tetragonal ordered MgTe0.5Se0.5 in I-42d, no. 122 (300 K) was studied in ML-r2SCAN, where its κL (isotopically pure) equals 11.0 W/mK.
rhombohedral Zr6SiTe in R-3m, no. 166 was studied in ML-r2SCAN, where its formation energy equals -0.46 eV atom⁻¹.